ML-r²SCAN predicts that In3Sc6Ba3As5O15 [P1] has an energy of formation of -2.66 eV per atom.
ML-r²SCAN gives Ti4AlSi [I422] a bulk modulus of 130 GPa.